ML estimates for real and hypothetical materials (not simulated directly).

With ML-r2SCAN+rVV10 with HSE06 band edges, we obtain for P63/mmc Ti2AlN(0001) on R-3c Al2O3(11-23), fit 2 (remark: this method failed a lab check) a Schottky barrier Φ_n of 3.28 eV.
With ML-DFT-HSE06, we obtain for the Ba₂SnSi₂O₈ (100) surface in P4bm, tetragonal (from the bulk band edges) a valence band maximum below the vacuum level of 7.53 eV.
Calculations on Ag₂SnGeS₄ in Pmn2₁, orthorhombic (evaluated at temperature T = 300 K) with ML-DFT-r2SCAN yield an isotopically pure lattice thermal conductivity of 0.72 W/m-K.
With ML-r2SCAN with HSE06 band edges, we obtain for the α-Ga₂O₃ (0001)/Hf₂Pd interface (remark: this method failed a lab check) a Schottky barrier Φ_n of -0.05 eV.
Calculations on the Cu₃HSe₄ (102) surface in I4̄2m, tetragonal with ML-r2SCAN+rVV10 yield an electron work function of 5.47 eV.
With an ML model of a dielectric-dependent hybrid+SOC, we obtain for the β-Al₀.₇₅In₀.₂₅GaO₃/β-(Al₀.₂₅Ga₀.₇₅)₂O₃ interface, pseudomorphic on β-Al₀.₇₅In₀.₅Ga₀.₇₅O₃(001) (remark: this method failed a lab check) an electron barrier from β-Al₀.₇₅In₀.₂₅GaO₃ into β-Al₀.₅Ga₁.₅O₃ of -0.10 eV.
Calculations on amorphous Bi88Sr12 oxide with ML-DFT-r2SCAN (remark: a learned potential made the glass) yield a static relative permittivity of 22.2.
Calculations on Na₂CaGeO₄ in Pc, monoclinic with ML-G0W0 with spin-orbit coupling yield an estimated bandgap energy of 6.44 eV.
With ML-r2SCAN+rVV10, we obtain for Ba₂H₂Pd₃Cl₁₂ in Cm, monoclinic (evaluated at temperature T = 300 K) an isotopically pure lattice thermal conductivity of 0.68 W/m-K.
With ML-DFT-r2SCAN, we obtain for Y₄AsPSe₂ in P4/nmm, tetragonal a compression modulus of 85 GPa.
Calculations on Zr₂Se₂N in P6₃/mmc, hexagonal with ML-DFT-PBEsol yield a modulus of rigidity (G) of 33.1 GPa.
With ML-r2SCAN and HSE06, we obtain for Li₁₂Mo₅O₁₇ in P1̄, triclinic an electronic contribution to the dielectric constant of 4.70.